Crystal & Symmetry & System & Theory & Specific surface energy [J m-2] \\
\hline
TiWZn6 & P4/mmm & (110) surface & ML-DFT (r2SCAN) & 1.8 \\